Surrogate-model predictions

Crystal, Theory, Ideal work of separation [J m⁻²]
P63/mmc Nb4AlC3(0001) on Pmmn RuB2(100), surrogate r2SCAN+rVV10, 4.71
orthorhombic MgGeN2 (010) on monoclinic ScAl3N4 (010) [wurtzite (11-20)], surrogate r2SCAN+rVV10, 4.26